ML estimates for real and hypothetical materials (not first-principles results).

Calculations on the (111) surface of Li2S (Fm-3m) (from the bulk band edges) with ML-r2SCAN meta-GGA yield an ionization potential of 4.80 eV. With ML-r2SCAN meta-GGA, we obtain for the (10-14) surface of LiGaF6 (R-3) (from the bulk band edges) an ionization potential of 10.82 eV. Calculations on a (10$\bar{1}$)-oriented double perovskite Sr$_{2}$CaUO$_{6}$ surface (from the bulk band edges) with ML-HSE06 hybrid DFT yield an ionization potential of 6.75 eV. With ML-r2SCAN meta-GGA, we obtain for a (11$\bar{2}$0)-oriented KNaBa$_{7}$Al$_{12}$O$_{24}$Te surface (R3m, rhombohedral) (from the bulk band edges) an ionization potential of 2.97 eV. Calculations on a (100)-oriented Cr$_{2}$Po$_{4}$O$_{11}$ surface (P2$_{1}$/c, monoclinic) (from the bulk band edges) with ML-r2SCAN+U yield an ionization potential of 5.48 eV. Calculations on a (01$\bar{1}$2)-oriented MgTiO$_{3}$ surface (R3c, rhombohedral) (from the bulk band edges) with ML-r2SCAN meta-GGA yield an ionization potential of 7.04 eV. Calculations on a (001)-oriented C$_{8}$H$_{5}$CuN$_{2}$O$_{2}$ surface (P$\bar{1}$, triclinic) (from the bulk band edges) with ML-HSE06 hybrid DFT yield an ionization potential of 5.15 eV. With ML-r2SCAN meta-GGA, we obtain for the (10-10) surface of La3FeScS7 (P63) (from the bulk band edges) an ionization potential of 4.65 eV. With ML-r2SCAN meta-GGA, we obtain for a (0001)-oriented Rb$_{2}$SrNb$_{6}$Cl$_{18}$ surface (R$\bar{3}$, rhombohedral) (from the bulk band edges) an ionization potential of 4.80 eV. Calculations on a (112)-oriented TlAlTiSiO$_{6}$ surface (I4$_{1}$/a, tetragonal) (from the bulk band edges) with ML-r2SCAN+U yield an ionization potential of 7.31 eV. Calculations on a (0001)-oriented ordered In$_{0.5}$Ga$_{0.5}$Cl$_{3}$ surface (R$\bar{3}$, rhombohedral) (from the bulk band edges) with ML-r2SCAN+U yield an ionization potential of 8.63 eV. With ML-r2SCAN meta-GGA, we obtain for a (10$\bar{2}$)-oriented CoCaSnO$_{4}$ surface (P2$_{1}$/m, monoclinic) (from the bulk band edges) an ionization potential of 4.53 eV. Calculations on the (113) facet of CeAg2UO2Te2 (No. 99) (from the bulk band edges) with ML-HSE06 hybrid DFT yield an ionization potential of 4.19 eV. Calculations on a (010)-oriented MgSbF$_{5}$ surface (P2$_{1}$/c, monoclinic) (from the bulk band edges) with ML-HSE06 hybrid DFT yield an ionization potential of 8.02 eV. With ML-HSE06 hybrid DFT, we obtain for a (11$\bar{2}$)-oriented Hf$_{3}$N$_{4}$ surface (C2/m, monoclinic) (from the bulk band edges) an ionization potential of 5.25 eV. With ML-HSE06 hybrid DFT, we obtain for a (010)-oriented Tl$_{2}$LiInCl$_{6}$ surface (C2/m, monoclinic) (from the bulk band edges) an ionization potential of 7.70 eV. With ML-HSE06 hybrid DFT, we obtain for a (102)-oriented RbZr$_{2}$N$_{3}$ surface (I4/mmm, tetragonal) (from the bulk band edges) an ionization potential of 3.44 eV. Calculations on the (20-1) surface of Sb2Te3 (C2/m) (from the bulk band edges) with ML-r2SCAN+rVV10 yield an ionization potential of 4.75 eV. Calculations on a (10$\bar{1}$2)-oriented B$_{2}$O$_{2}$S surface (P6$_{3}$/mcm, hexagonal) (from the bulk band edges) with ML-r2SCAN meta-GGA yield an ionization potential of 7.11 eV. Calculations on a (001)-oriented Sr$_{2}$GaNbO$_{6}$ surface (C2/m, monoclinic) (from the bulk band edges) with ML-HSE06 hybrid DFT yield an ionization potential of 5.76 eV. With ML-r2SCAN+rVV10, we obtain for a (100)-oriented SnO$_{2}$ surface (Ibam, orthorhombic) (from the bulk band edges) an ionization potential of 8.55 eV. Calculations on a (310)-oriented Ba$_{2}$ZnCoO$_{2}$Te$_{2}$ surface (C2/m, monoclinic) (from the bulk band edges) with ML-HSE06 hybrid DFT yield an ionization potential of 4.82 eV. Calculations on a (03$\bar{3}$2)-oriented KWO$_{3}$F surface (P321, trigonal) (from the bulk band edges) with ML-r2SCAN meta-GGA yield an ionization potential of 7.79 eV. With ML-HSE06 hybrid DFT, we obtain for the (121) surface of NiDy2O4 (Imma) (from the bulk band edges) (remark: 4f levels left out) an ionization potential of 5.75 eV. With ML-HSE06 hybrid DFT, we obtain for the (111) surface of NaPb2Cl5 (I4/mcm) (from the bulk band edges) an ionization potential of 7.51 eV. Calculations on the (11-20) surface of Hf3MgV4CN10 (P3) (from the bulk band edges) with ML-r2SCAN meta-GGA yield an ionization potential of 4.83 eV. With ML-r2SCAN meta-GGA, we obtain for the (001) surface of YbBi2O4Cl (P4/mmm) (from the bulk band edges) an ionization potential of 6.83 eV. Calculations on a (40$\bar{1}$)-oriented NaAl$_{2}$Tl$_{4}$CuS$_{10}$ surface (P2$_{1}$, monoclinic) (from the bulk band edges) with ML-r2SCAN meta-GGA yield an ionization potential of 5.45 eV. Calculations on the (130) surface of BiCd2O2(PO4) (Cmc21) (from the bulk band edges) with ML-r2SCAN meta-GGA yield an ionization potential of 6.31 eV. Calculations on a (0001)-oriented ordered Ca$_{0.5}$Sr$_{0.5}$O surface (R$\bar{3}$m, rhombohedral) (from the bulk band edges) with ML-r2SCAN+U yield an ionization potential of 3.10 eV. Calculations on a (111)-oriented K$_{2}$CaMnO$_{4}$ surface (Fddd, orthorhombic) (from the bulk band edges) with ML-r2SCAN+U yield an ionization potential of 3.18 eV. Calculations on a (010)-oriented PtTiO$_{4}$ surface (P2$_{1}$/c, monoclinic) (from the bulk band edges) with ML-HSE06 hybrid DFT yield an ionization potential of 7.90 eV.